Task: estimate the ML-r2SCAN+rVV10 result for the Zn(10-10)/ML InSe junction.
Answer: rigid work of separation 0.3 J/m2

Task: estimate the ML-r2SCAN result for VCuNaO₄ (space group P2₁2₁2₁, No. 19).
Answer: E_form -2.0 eV per atom

Q: What does ML-HSE06 give for Ba-site La in BiMgBaF (space group P4/nmm, No. 129) (remark: further charges may be stable)?
A: The ε(1+/0) − E_v is 1.5 eV.

Task: estimate the ML-HSE06 result for Hf₂MnCaSe₆ (space group Cmc2₁, No. 36).
Answer: predicted energy band gap 1.6 eV

Task: estimate the ML-r2SCAN result for Cu₄Al₆Mn₅ (space group P3, No. 143).
Answer: bulk modulus B 104 GPa

Q: What does ML-r2SCAN give for the (130) surface of Sc2Rh5 (space group Cmmm)?
A: The surface energy per unit area is 2.1 J/m2.

Q: What does ML-r2SCAN+rVV10 give for TaSi₂(0001) with a Pt(111) overlayer (remark: this method failed a lab check)?
A: The reversible work per unit area to separate the interface into two free surfaces is 5.2 J/m2.

Q: What does ML-r2SCAN+rVV10 give for R-3m RbErS2(10-14) on I-42d ZnSnP2(110) (remark: this method failed a lab check)?
A: The work per unit area to separate the interface into two free surfaces is 0.6 J/m2.

Task: estimate the ML-r2SCAN+rVV10 result for amorphous Te₀.₄₁Ge₀.₃₈In₀.₂₁ (remark: a learned potential made the glass).
Answer: energy of formation 0.0 eV per atom

Task: estimate the ML-r2SCAN result for Ac3Sc3Ge3S2O19 (space group Cmc21).
Answer: shear modulus G 52 GPa

Task: estimate the ML-r2SCAN result for Hf in Ag at 700 K.
Answer: free energy of grain boundary segregation -0.1 eV

Task: estimate the ML model of the study of adsorption in HSE06+D4 (starting from r2SCAN's structures) result for a (31-2)-oriented Ca₂Sr₅ surface (space group C2/m, No. 12).
Answer: E_ads(H) from HSE06+D4 -0.8 eV

Task: estimate the ML-HSE06 result for the (001) surface of Li₅AlO₄ (pentalithium aluminate) (space group P-1, No. 2) (from the bulk band edges).
Answer: ionization energy 6.0 eV

Task: estimate the ML-optB86b-vdW result for LuBaKH₆ (space group P-6m2, No. 187).
Answer: E_form -0.5 eV per atom

Task: estimate the ML-r2SCAN+rVV10 result for Ga₃RbBr₈ (space group C2/m, No. 12).
Answer: shear modulus G 5 GPa

Q: What does ML-r2SCAN+rVV10 give for AlAgSeTe (space group Cc, No. 9)?
A: The predicted energy band gap is 1.6 eV.

Task: estimate the ML model of a dielectric-dependent hybrid+SOC result for the interface of KₓNa₁₋ₓTaO₃ (x = 0.5) with NaNbO₃, (001) orientation, at the in-plane lattice constant of Ba₀.₅Ca₀.₅TiO₃ (remark: this method failed a lab check).
Answer: conduction band lineup (second layer measured from the first layer) -0.5 eV

Q: What does ML-r2SCAN+rVV10 give for CoTe₂ in bilayer form (remark: this method failed a lab check)?
A: The energy per unit area required to separate the layers is 0.79 J/m2.

Task: estimate the ML-r2SCAN with HSE06 band edges result for ScPt₃ on a diamond(111) substrate (remark: this method failed a lab check).
Answer: barrier height Φ_Bn 4.2 eV

Q: What does an ML model of a dielectric-dependent hybrid+SOC give for the interface of β-AlGaO₃ with β-(InₓGa₁₋ₓ)₂O₃ (x = 0.125), (−201) orientation, at the in-plane lattice constant of β-Al₀.₅Ga₁.₅O₃ (remark: this method failed a lab check)?
A: The valence band lineup (first layer measured from the second layer) is -0.4 eV.

Task: estimate the ML-r2SCAN result for Ti₄Nd₅ (space group P6₃/mcm, No. 193) (remark: 4f levels left out).
Answer: predicted energy band gap 0.0 eV

Task: estimate the ML-r2SCAN result for a (10-12)-oriented Al₃MgYb₅ surface (space group P6₃/mcm, No. 193).
Answer: surface energy per unit area 0.9 J/m2

Q: What does ML-HSE06 give for V₂₄Sr₁₁RaO₇₂ (space group Pm, No. 6)?
A: The predicted energy band gap is 4.4 eV.

Task: estimate the ML-r2SCAN+rVV10 result for WMo₂Nb₃S₁₂ (space group P-4m2, No. 115).
Answer: bare plasma frequency ω_pl 1.5 eV

Q: What does ML-r2SCAN, quasi-harmonic to first order give for ScLuSrTe₄ (space group P2/m, No. 10)?
A: The average linear CTE at room temperature (r2SCAN) is 13 ppm/K.

Task: estimate the ML-HSE06 result for AgCuZnSiSe4 (space group I-4).
Answer: predicted energy band gap 1.6 eV

Task: estimate the ML-r2SCAN result for Ca2B5O9Br (space group Pnn2).
Answer: electron band mass 0.6 m₀

Q: What does ML-r2SCAN+rVV10 give for a (100)-oriented RuY₅Sb₂ surface (space group Pnma, No. 62)?
A: The work function φ is 3.0 eV.

Q: What does ML-r2SCANh give for BiScHfGeSe6 (space group P-1) (remark: without LO-TO splitting)?
A: The highest Γ-point phonon frequency is 253 cm^-1.

Q: What does ML-r2SCAN+rVV10 give for a PdSi(011) (Pnma)/Co(111) (Fm-3m) stack (remark: this method failed a lab check)?
A: The work per unit area to separate the interface into two free surfaces is 3.3 J/m2.

Task: estimate the ML-r2SCAN+rVV10 result for R-3 CaSnF6(01-12) on Fd-3m Pb(111) (remark: this method failed a lab check).
Answer: work per unit area to separate the interface into two free surfaces 0.3 J/m2

Q: What does ML-r2SCAN+rVV10 give for amorphous Te₀.₃₁Al₀.₃Sb₀.₂₉Se₀.₁ (remark: a learned potential made the glass)?
A: The energy of formation is -0.3 eV per atom.